Machine-learning estimates, not calculations

the Rh(001)–MoO2(−101) (tugarinovite type) interface was studied in ML-predicted r2SCAN+rVV10 (remark: this method has passed no lab check, and failed one on pairs that react), where its W_sep equals 2.24 J m-2. a film of tetragonal AlInAs2(100) [zincblende (110)] on orthorhombic Rh2S3(010) was studied in ML-predicted r2SCAN+rVV10, where its W_sep equals 1.63 J m-2. Within ML-predicted r2SCAN+rVV10, a film of antiperovskite Ti3InN(100) on orthorhombic CrB(111) is found to have a W_sep of 4.01 J m-2. a film of cubic Yb(100) on cubic Fe3O4(100) was studied in ML-predicted r2SCAN+rVV10, where its W_sep equals 2.26 J m-2.